Estimates from a network trained on simulations (not simulated directly):

ML-r²SCAN with HSE06 band edges run on Mo3P in contact with N-terminated diamond (001) (remark: this method failed a lab check) finished: φBn = 3.35 eV
ML-r²SCAN with HSE06 band edges run on TiGa3 on AlN(000-1) (remark: this method failed a lab check) finished: φBn = 2.03 eV
ML-r²SCAN with HSE06 band edges run on PtSi in contact with 4H-SiC (0001) (remark: this method failed a lab check) finished: φBn = 1.83 eV
ML-r²SCAN with HSE06 band edges run on VNi2 in contact with Si (111) (remark: this method failed a lab check) finished: φBn = 0.56 eV
ML-r²SCAN with HSE06 band edges run on MgCu2 in contact with ZnTe (110) (remark: this method failed a lab check) finished: φBn = 0.94 eV
ML-r²SCAN with HSE06 band edges run on Ti3Ga in contact with AlN (0001) (remark: this method failed a lab check) finished: φBn = 2.80 eV
ML-r²SCAN with HSE06 band edges run on HfNi2Si2 in contact with AlN (000-1) (remark: this method failed a lab check) finished: φBn = 2.14 eV
ML-r²SCAN with HSE06 band edges run on NiAs in contact with AlGaN2 (0001) (remark: this method failed a lab check) finished: φBn = 1.60 eV
ML-r²SCAN with HSE06 band edges run on CuTe in contact with Si (111), with B segregation (remark: this method failed a lab check) finished: φBn = 0.60 eV
ML-r²SCAN with HSE06 band edges run on ScB2 in contact with AlP (001) (remark: this method failed a lab check) finished: φBn = 0.48 eV
ML-r²SCAN with HSE06 band edges run on LaIr5 on ZnO(0001) (remark: this method failed a lab check) finished: φBn = -0.41 eV
ML-r²SCAN with HSE06 band edges run on WB in contact with GaN (000-1) (remark: this method failed a lab check) finished: φBn = 0.35 eV
ML-r²SCAN with HSE06 band edges run on Mo3S4 in contact with ZnTe (001) (remark: this method failed a lab check) finished: φBn = 1.49 eV
ML-r²SCAN with HSE06 band edges run on Hf5Si3 in contact with Si (001), with P segregation (remark: this method failed a lab check) finished: φBn = 0.29 eV
ML-r²SCAN with HSE06 band edges run on ErAs on AlN(0001) (remark: this method failed a lab check; 4f levels left out) finished: φBn = 2.53 eV
ML-r²SCAN with HSE06 band edges run on CoSn2 in contact with GaAs (110) (remark: this method failed a lab check) finished: φBn = 0.70 eV
ML-r²SCAN with HSE06 band edges run on Sc3CoC4 on H-terminated diamond(001) (remark: this method failed a lab check) finished: φBn = 4.60 eV
ML-r²SCAN with HSE06 band edges run on PdGa5 in contact with Ge (111) (remark: this method failed a lab check) finished: φBn = 0.69 eV
ML-r²SCAN with HSE06 band edges run on PdCoO2 in contact with SiGe (001) (remark: this method failed a lab check) finished: φBn = 0.53 eV
ML-r²SCAN with HSE06 band edges run on PdTe on AlN(0001) (remark: this method failed a lab check) finished: φBn = 2.19 eV
ML-r²SCAN with HSE06 band edges run on NbCr2 in contact with 4H-SiC (0001) (remark: this method failed a lab check) finished: φBn = 1.26 eV
ML-r²SCAN with HSE06 band edges run on Zr2Ga in contact with GaSb (110) (remark: this method failed a lab check) finished: φBn = 0.28 eV
ML-r²SCAN with HSE06 band edges run on NbGa3 in contact with GaAs (110) (remark: this method failed a lab check) finished: φBn = 0.61 eV
ML-r²SCAN with HSE06 band edges run on ZrGa in contact with H-terminated diamond (001) (remark: this method failed a lab check) finished: φBn = 4.75 eV